Predictions of a model fitted to DFT for possibly hypothetical materials (not calculations).

[ML-DFT-r2SCAN] Ti12Np6Hf14C3N (R-3m, No. 166): atomization energy per atom = 5.87 eV/atom
[ML-DFT-r2SCAN] Te2ZnTc2 (C2/m): ΔEf with SOC = -0.12 eV/atom